Rb6SrCl8 (Fm-3m) | ML-r2SCAN+rVV10 | longitudinal sound speed 3.3 km/s